At the ML-r2SCAN meta-GGA level, the (110) surface of Ti3Au5B2 in P4/mbm shows a surface formation energy of 1.43 J/m2.

At the ML-DFT (PBEsol) level, a (110) slab of BeZrB in Fdd2, #43 shows a surface formation energy of 2.72 J/m2.

At the ML-r2SCAN meta-GGA level, a (110) slab of Cr₄ZnTe₈ in F-43m, #216 shows a surface formation energy of 0.41 J/m2.

At the ML-r2SCAN meta-GGA level, the (11-23) surface of Sr3Ta2O8 in R-3m shows a surface formation energy of 0.72 J/m2.

According to ML-r²SCAN+rVV10, a (114) slab of Tl₂SbP in P-4m2, #115 has a surface formation energy of 0.39 J/m2.

At the ML-r2SCAN meta-GGA level, a (001) slab of Sr₂Ca₂SiHfGe₂O₁₂ in P1, #1 shows a surface formation energy of 1.13 J/m2.

According to ML-r²SCAN+rVV10, a (010) slab of Bi₅Sn₄Ba₂ in C2/m, #12 has a surface formation energy of 0.44 J/m2.

According to ML-r2SCAN meta-GGA, a (01-15) slab of Co₃MnLa₂ in R-3m, #166 has a surface formation energy of 0.94 J/m2.

According to ML-r2SCAN meta-GGA, the (10-14) surface of SrMg3O4 in P6322 has a surface formation energy of 1.08 J/m2.

According to ML-DFT (PBEsol), a (211) slab of Hf₄CN in Imma, #74 has a surface formation energy of 2.19 J/m2.

According to ML-r2SCAN meta-GGA, a (010) slab of Ni₆PdMn₂ in C2/m, #12 has a surface formation energy of 2.20 J/m2.

According to ML-r2SCAN meta-GGA, a (30-31) slab of Sn₂AlCo₃ in P6/mmm, #191 has a surface formation energy of 1.36 J/m2.

At the ML-r2SCAN meta-GGA level, a (11-23) slab of Zn₃CoIn₂ in R-3m, #166 shows a surface formation energy of 0.91 J/m2.

According to ML-r2SCAN meta-GGA, the (11-20) surface of BaTh(BO3)2 in R-3 has a surface formation energy of 0.76 J/m2.

At the ML-r²SCAN+rVV10 level, a (100) slab of Cs₂S (cesium sulfide) in Pnma, #62 shows a surface formation energy of 0.31 J/m2.

At the ML-r²SCAN+rVV10 level, a (010) slab of AlLiK₂F₆ in P2₁/c, #14 shows a surface formation energy of 0.63 J/m2.